Learned estimates of DFT results for real and hypothetical materials (not calculations):

Al0.75Ga0.25As0.0625Sb0.9375/Ge1−xSnx (x = 0.03125) heterojunction on a (001) In0.375Al0.625As substrate by ML-HSE06 with spin–orbit coupling (remark: this method failed a lab check) → hole barrier from the first layer into the second -0.1 eV
InP/HgxMg1−xSe (x = 0.1875) heterojunction on a (001) InP substrate by ML-HSE06 with spin–orbit coupling (remark: this method failed a lab check) → hole barrier from the first layer into the second 0.8 eV
Ge/Si1−xSnx (x = 0.03125) heterojunction on a (001) In0.0625Ga0.9375Sb substrate by ML-HSE06 with spin–orbit coupling (remark: this method failed a lab check) → hole barrier from the first layer into the second 0.4 eV
Zn0.5625Cd0.4375Se/AlSb on InP(001) by ML-HSE06 with spin–orbit coupling (remark: this method failed a lab check) → hole barrier from the first layer into the second -1.4 eV